Estimates, from a fitted model

For each compound: ML-estimated thermal conductivity [W/(m K)]; ML-estimated bulk modulus B [GPa]; ML-estimated Debye temperature [K]; ML-estimated highest phonon frequency ω_max [cm-1]
Y(SeZr)$_2$ = 11.2 90 280 237
CaMg(GeO$_3$)$_2$ = 5.4 110 520 878
CuBiOCl$_2$ = 0.79 51 210 551
Sr$_4$SiP$_4$ = 1.64 50 310 464
MnZrS$_3$ [C2/m] = 1.86 50 290 353
Mg$_{0.2}$Zn$_{0.8}$Mn$_2$O$_4$ = 4.25 170 520 692
KLu(SO$_4$)$_2$ = 2.36 44 330 1213
Zn$_3$Sn$_2$Te$_6$ [P-31c] = 1.30 30 170 196
Ta$_2$Tl$_4$O$_{11}$ = 3.59 160 310 796
CsAg5S3 = 0.228 39 160 287
LaScSe$_3$ = 1.29 68 260 261
CuAs$_3$ = 4.58 68 290 267
YBrO [P4/nmm] = 3.87 44 270 529
Re$_3$S$_4$Cl = 2.32 26 190 489
PrNdO3 = 2.03 140 380 542
K$_3$AlO$_3$ = 1.71 49 350 707